{"compound": "Hf0.52Zr0.4Ti0.08O2 glass", "method": "ML-r²SCAN", "remark": "a learned potential made the glass", "static relative permittivity εr": 21.6}